Surrogate-model predictions

compound  functional  remark  work of separation (WoS) [J/m2]
cubic NiO(100) on tetragonal RbN3(112)  estimated r2SCAN+rVV10  -  0.69
cubic ScPtSb(110) on monoclinic Ga2Se3(010)  estimated r2SCAN+rVV10  -  1.15
orthorhombic CaAg(001) on monoclinic Ni3Sn4(20-1)  estimated r2SCAN+rVV10  -  1.93
orthorhombic Ti9Se2(010) on rhombohedral CuGaO2(01-12)  estimated r2SCAN+rVV10  this method failed a lab check: work of separation  1.59